Compound & Symmetry & Method & Compression modulus [GPa] \\
\hline
PtBe3 & Ima2 & ML-r²SCAN & 180 \\